## P63/mmc Ti3Al(10-10) contact on P63/mmc CaIn2P2(10-12), fit 4
ML-r2SCAN+rVV10 with HSE06 band edges results
remark: this method failed a lab check
ΦBn: 0.92 eV

## Be2Al2O5 [Pna21, no. 33]
ML-r2SCAN results
estimated band gap: 6.73 eV

## β-AlGaO3/β-Al1.5Ga0.5O3 on β-Ga2O3(010)
an ML model of a dielectric-dependent hybrid + SOC results
remark: this method failed a lab check
ΔEc (β-Al1.5Ga0.5O3 relative to β-AlGaO3): 0.38 eV

## Ti3GaC4 [C2/m]
ML-r2SCAN results
average linear thermal expansion coefficient at 300 K: 8.0 ×10⁻⁶ K⁻¹